Estimated by a model fitted to DFT

corundum (Al2O3), substitutional Ta on the Al sublattice beside substitutional Nb on the Al sublattice / ML-HSE06 / fixed-charge binding energy for Nb_Al(-1) + Ta_Al(0) → Nb_Al–Ta_Al(-1): 1.68 eV
germanium, C atom at an interstitial site beside a Sb atom occupying a Ge site / ML-HSE06 / fixed-charge binding energy (q = -1): 0.55 eV
β-Si3N4 [P63/m], S_N-Ti_Si pair / estimated HSE06 / binding energy for all-neutral constituents: 2.29 eV
wurtzite ZnO, Mg at a Zn site beside substitutional Be on the Zn sublattice / estimated HSE06 / E_B (neutral): -0.01 eV
monoclinic HfO2, first-neighbour pair formed by a single O vacancy and the P-on-O substitution / estimated HSE06 / binding energy (positive if they attract) (between neutral defects): 2.7 eV
bixbyite Sc2O3, nearest-neighbour pair of S at a site normally held by O and Mg occupying one Sc site / ML-predicted HSE06 / binding energy of the +1 complex: 1.24 eV
HfZrO4 [Pc], Ag on Hf's site next to interstitial O, an ordered alloy / ML-predicted HSE06 / binding energy (attraction positive) for Ag_Hf(0) + O_i(0) → Ag_Hf–O_i(0): 1.43 eV
cubic Y2O3 [Ia-3], Mn_i interstitial paired with a sodium atom at an interstitial site / estimated HSE06 / complex binding energy, Mn_i(+1) + Na_i(+1) → Mn_i–Na_i(+2): -0.13 eV
wurtzite AlN, Si on the N sublattice directly beside Mn occupying one Al site / ML-HSE06 / reaction energy gain for Mn_Al(0) + Si_N(0) → Mn_Al–Si_N(0): 1.73 eV
bixbyite In2O3, first-neighbour pair formed by the Li-on-In substitution and the O-on-In substitution / ML-predicted HSE06 / fixed-charge binding energy (q = +3): 1.02 eV
β-Ga2O3, W_Ga-Li_i pair / ML-estimated HSE06 / binding energy with the Fermi level at mid-gap: -0.66 eV
rock-salt MgO, C interstitial paired with a single F interstitial at nearest-neighbour distance / surrogate HSE06 / binding energy of the complex formed via C_i(0) + F_i(-1) → C_i–F_i(-1): 0.82 eV
crystalline InGaZnO4, with Ga and Zn ordered in rows, Ti on the In site beside Ca replacing a Zn atom / ML-HSE06 / binding energy (positive if they attract) (Fermi level at the valence band's top): 0.07 eV
zinc-blende GaAs [F-43m], O on As's site next to O on As's site / surrogate HSE06 / binding energy (positive if they attract) (O_As(+1) + O_As(+1) → O_As–O_As(+2)): 0.16 eV
zinc-blende SiGe, Sb on the Ge site paired with a Fe_i interstitial, an ordered alloy / ML-predicted HSE06 / binding energy when E_F lies at mid-gap: 0.07 eV
h-BN, defect pair of interstitial vanadium and a tantalum-on-boron substitution / estimated HSE06 / binding energy (positive if they attract) (Ta_B(+1) + vanadium_i(+2) → Ta_B–vanadium_i(+3)): -0.43 eV
zinc-blende InP [F-43m], nearest-neighbor pair of a Sn atom occupying an In site and a Ga_P substitution / ML-estimated HSE06 / fixed-charge binding energy for Ga_P(-2) + Sn_In(+1) → Ga_P–Sn_In(-1): 1 eV
quartz-type GeO2, B_Ge-Zr_Ge pair / ML-estimated HSE06 / binding energy (positive if they attract) (B_Ge(-1) + Zr_Ge(0) → B_Ge–Zr_Ge(-1)): 0.24 eV
zinc-blende CdTe, Br_Te-In_Cd pair / estimated HSE06 / association energy for Br_Te(+1) + In_Cd(+1) + 2 e⁻ → Br_Te–In_Cd(0): 0.06 eV
HfSiO4 [I41/amd], La at a site normally held by Hf paired with one C atom in place of a host O atom at nearest-neighbour distance / estimated HSE06 / complex binding energy for total charge +5: 2.46 eV
Si2N2O [Cmc21], Cl on N's site next to Ti on Si's site / ML-predicted HSE06 / binding energy (positive if they attract) (Cl_N(0) + Ti_Si(-1) → Cl_N–Ti_Si(-1)): 0.95 eV
4H-SiC [P63mc], Ni on C's site next to interstitial F / surrogate HSE06 / binding energy (positive if they attract) (Ni_C(+1) + F_i(-1) → Ni_C–F_i(0)): 1.55 eV
silicon, I at a site normally held by Si and the Ge-on-Si substitution on neighbouring sites / ML-predicted HSE06 / binding energy in the neutral charge state: 0.11 eV
rutile SnO2, titanium in place of one tin atom paired with a Mn_i interstitial / estimated HSE06 / binding energy of the +3 complex: 0.68 eV
rhombohedral LaAlO3, Ca_Al-P_O complex / surrogate HSE06 / binding energy for Ca_Al(-1) + P_O(+3) → Ca_Al–P_O(+2): 1.21 eV
zinc-blende ZnTe, Cl_Te-Mn_Zn pair / ML-predicted HSE06 / binding energy when E_F lies at the conduction band's bottom: 0.06 eV
cubic GaP, O_P-Si_P complex / estimated HSE06 / binding energy with the Fermi level at the valence band's top: 0.54 eV
C [Fd-3m], O at a site normally held by C adjacent to a single Cr atom replacing C / ML-HSE06 / binding energy evaluated at the valence band's top: 1.81 eV
monoclinic ZrO2 [P21/c], In at a site normally held by Zr directly beside an interstitial Cl atom / estimated HSE06 / binding energy (positive if they attract) (In_Zr(0) + Cl_i(+2) → In_Zr–Cl_i(+2)): 1.09 eV
zinc-blende BAs, nearest-neighbour configuration of a single Al atom replacing B and Ge occupying one B site / estimated HSE06 / pair binding energy for a Fermi level at mid-gap: -0.11 eV
α-quartz SiO2, Sc substituting for Si adjacent to B at a site normally held by Si / surrogate HSE06 / Fermi-level-dependent binding energy at mid-gap: -0.81 eV
fluorite CaF2, Ge on the Ca sublattice as a nearest neighbour of one Cd atom in place of a host Ca atom / ML-HSE06 / complex binding energy for total charge +3: -0.21 eV